Estimates, from a fitted model

Columns: ML-estimated band gap [eV]; ML-estimated formation enthalpy [eV atom⁻¹]; ML-estimated Young's modulus [GPa]; ML-estimated thermal conductivity [W/(m K)]; ML-estimated indentation hardness [GPa]
Cs2SnCl5.8Br0.2: 4.46, -1.79, 13, 0.72, 0.69
AlTlSe4Cu (No. 82): 1.14, -0.53, 44, 0.8, 1.66
NaSe2SbO7: 4.23, -1.33, 57, 2.2, 2.64
Sb0.4Bi1.6Se3: 0.60, -0.28, 43, 0.62, 0.96
Nd0.94Pr0.06Gd3S6: 2.15, -2.34, 90, 1.2, 3.17
O4H3Br2HgN2: 3.44, -0.33, 17, 0.8, 0.56
Sr0.75Ca0.25La2Ti3O10: 3.44, -3.55, 200, 1.5, 7.8
GdKO2: 5.28, -3.00, 120, 4.8, 3.49
V1.96P0.04O3: 0.49, -2.55, 220, 5.6, 13.1
V3LiTe2S12: 1.26, -0.61, 35, 1.2, 2.05
Ba1.6Eu0.4P7I: 1.51, -0.85, 38, 1.4, 3.00
Y0.96Sc0.04N: 1.74, -1.95, 300, 9, 15.3
GaP0.19N0.81: 2.67, -0.63, 240, 28, 14.2
Te0.74Se0.26: 0.67, -0.04, 40, 1.4, 0.89
Co2Cu3C9N9: 3.04, 0.27, 32, 2.9, 2.69
Bi0.53Y0.47VO4: 2.59, -2.51, 110, 2.3, 5.2